Estimates for ideal, clean interfaces

When ZrMo2(100) [Fd-3m] on top of LaNi2(110) [Fd-3m] is calculated with ML-r2SCAN+rVV10, the separation work is 3.5 J m-2.
We ran ML-r2SCAN+rVV10 on LaPd3(110) [Pm-3m] on top of V3S(101) [I-42m] and found that its separation work is 3.3 J m-2.
When Au(111) [Fm-3m] on top of WB2(0001) [P63/mmc] is calculated with ML-r2SCAN+rVV10, the separation work is 4.5 J m-2.
We ran ML-r2SCAN+rVV10 on TaN(11-20) [P-6m2] on top of BiO2(100) [C2/c] (remark: this method failed a lab check: work of separation) and found that its separation work is 5.1 J m-2.
We ran ML-r2SCAN+rVV10 on BaSrTi2O6(110) [I4mm] [perovskite (100)] on top of BaSnO3(100) [Pm-3m] and found that its separation work is 2.9 J m-2.
When P-62m TaN(10-11) on I41/a CaWO4(001) is calculated with ML-r2SCAN+rVV10 (remark: this method failed a lab check: work of separation), the separation work is 1.7 J m-2.
When R3m MoS2(0001) on P-3m1 La2O2S(0001) is calculated with ML-r2SCAN+rVV10, the separation work is 0.4 J m-2.
When Bi2Ru2O7(100) [Fd-3m] on top of NbC(100) [Fm-3m] is calculated with ML-r2SCAN+rVV10, the separation work is 1.9 J m-2.
When MnGa(001) [P4/mmm] on top of MgTi2O5(001) [Cmcm] is calculated with ML-r2SCAN+rVV10 (remark: this method failed a lab check: work of separation), the separation work is 1.7 J m-2.
We ran ML-r2SCAN+rVV10 on P-3m1 Ni2In3(10-10) on P6/mmm AlB2(0001) and found that its separation work is 2.8 J m-2.
When Pm-3m MgAg(110) on Fm-3m NiSi2(111) is calculated with ML-r2SCAN+rVV10, the separation work is 2 J m-2.
We ran ML-r2SCAN+rVV10 on ZrSiS(001) [P4/nmm] on top of Ta3Al2C(100) [P4132] and found that its separation work is 1.8 J m-2.
When Ti(0001) [P63/mmc] on top of ZrGe2(010) [Cmcm] is calculated with ML-r2SCAN+rVV10, the separation work is 4.5 J m-2.
We ran ML-r2SCAN+rVV10 on RbLuO2(0001) [R-3m] on top of CdSe(110) [F-43m] and found that its separation work is 0.3 J m-2.
When the rhenium diboride-structured ReB2(11−20)–Ga(010) interface is calculated with ML-r2SCAN+rVV10 (remark: this method has passed no lab check, and failed one on pairs that react), the ideal work of separation (W_sep) is 3.1 J m-2.
We ran ML-r2SCAN+rVV10 on Pmmn CuTe(001) on Fm-3m MnO(100) (remark: this method failed a lab check: work of separation) and found that its separation work is 0.6 J m-2.
When Mo3Si(110) [Pm-3n] on top of ZrGe(001) [Pnma] is calculated with ML-r2SCAN+rVV10, the separation work is 3.8 J m-2.
When P4/nmm TaMoN(001) on P6/mmm NdGa2(10-11) is calculated with ML-r2SCAN+rVV10, the separation work is 1.7 J m-2.
When Ag(100) [Fm-3m] on top of KSmS2(0001) [R-3m] is calculated with ML-r2SCAN+rVV10 (remark: this method failed a lab check: work of separation), the separation work is 0.2 J m-2.
We ran ML-r2SCAN+rVV10 on CoSi(110) [P213] on top of Ti6O(0001) [P-31c] and found that its separation work is 4.2 J m-2.
We ran ML-r2SCAN+rVV10 on MgAu(100) [Pm-3m] on top of GaS(0001) [P63/mmc] (remark: this method failed a lab check: work of separation) and found that its separation work is 0.7 J m-2.
We ran ML-r2SCAN+rVV10 on the thortveitite-structured Y2Si2O7(110)–Cu3Au(111) interface (remark: this method failed a lab check: a work of adhesion's change between two substrates) and found that its ideal work of separation (W_sep) is 0.9 J m-2.
We ran ML-r2SCAN+rVV10 on the antifluorite-structured Na2O(111)–Al(001) interface (remark: this method failed a lab check: a work of adhesion's change between two substrates) and found that its ideal work of separation (W_sep) is 0.4 J m-2.
We ran ML-r2SCAN+rVV10 on GdSb(100) [Fm-3m] on top of FeSi(100) [P213] (remark: this method failed a lab check: work of separation) and found that its separation work is 2.3 J m-2.
We ran ML-r2SCAN+rVV10 on Ba2ZnN2(001) [I4/mmm] on top of CoO(100) [Fm-3m] and found that its separation work is 1.1 J m-2.
We ran ML-r2SCAN+rVV10 on Pnma Ni2Si(001) on P-6m2 MoC(10-10) and found that its separation work is 4.2 J m-2.
We ran ML-r2SCAN+rVV10 on YScO3(001) [Pnma] on top of AlAs(110) [F-43m] and found that its separation work is 2 J m-2.
When K2S(111) [Fm-3m] on top of RaF2(111) [Fm-3m] is calculated with ML-r2SCAN+rVV10, the separation work is 0.3 J m-2.
We ran ML-r2SCAN+rVV10 on Fe3Al(100) [Fm-3m] on top of TaSi2(0001) [P6422] and found that its separation work is 4.5 J m-2.
When Pm-3m TmAu(111) on P6/mmm YCu5(11-21) is calculated with ML-r2SCAN+rVV10, the separation work is 2.7 J m-2.
We ran ML-r2SCAN+rVV10 on CaI2(0001) [P-3m1] on top of SrAgP(0001) [P63/mmc] and found that its separation work is 0.4 J m-2.
We ran ML-r2SCAN+rVV10 on BAs(110) [F-43m] on top of TlI(010) [Cmcm] and found that its separation work is 0.3 J m-2.